Estimates for ideal, clean interfaces

{"compound": "La10Si8O3(10-10) (P6/mmm)/HfSi2(010) (Cmcm) stack", "method": "ML-predicted r2SCAN+rVV10", "ideal work of separation (W_sep) [J/m²]": 2.29}
{"compound": "TiGa3(101) (I4/mmm)/PdHg(101) (P4/mmm) stack", "method": "ML-predicted r2SCAN+rVV10", "ideal work of separation (W_sep) [J/m²]": 2.34}